Estimates, from a fitted model

Columns: ML-estimated E_g [eV]; ML-estimated volume per atom [Å³/atom]; ML-estimated thermal conductivity [W m⁻¹ K⁻¹]; ML-estimated linear thermal expansion coefficient [×10⁻⁶ K⁻¹]
Ag₃SeH is 1.0 16.8 1.05 23.0
Li₂Se₀.₉S₀.₁ is 3.7 17.8 5.2 26.5
EuIr₄In₁.₆Al₀.₄Ge₄ is 0.31 18.6 2.40 8.2
C₃H₁.₄Li₀.₆ is 2.5 9.9 4.09 35.0
GdSbO4 is 4.3 13.1 5.7 6.9
PdOS is 1.3 16.1 12.9 6.7
Li2SiF6 is 11.9 10.1 3.92 27.1
Eu₂Si₀.₉₄Ge₀.₀₆Cl₂O₃ is 2.8 18.6 2.15 13.8
Ag₂.₀₅Ge₀.₉₈Sn₀.₉₉S₄ is 1.9 23 0.362 10.3
GaSi₀.₉₅Bi₀.₀₅ is 0.9 19.8 7.1 9.9
Na₂N₄O₇ is 3.3 13.1 1.92 36.0
LiBaAs is 1.3 27 2.04 17.7
K₂SrGeS₄ is 3.8 26 1.32 25.3
InScS₃ [Pnma, no. 62] is 2.1 22 2.21 11.0
Ca0.2Ba0.8Cl2 [P42/mnm] is 7.5 30 1.13 26.8
CeTlGeSe4 is 1.7 28 0.61 13.9